Estimated by a model fitted to DFT

estimated HSE06 run on HfZrO4 in Pc, one Fe atom in place of a host Zr atom with substitutional Sr on the Hf site as its nearest neighbour, an ordered alloy (remark: shallow levels aren't counted) finished: transition level above valence band (0/-1) = 1.15 eV
surrogate HSE06 run on 4H-SiC, substitutional B on the Si site and Mn substituting for C side by side (remark: shallow levels aren't counted) finished: transition level above valence band (+1/0) = 1.11 eV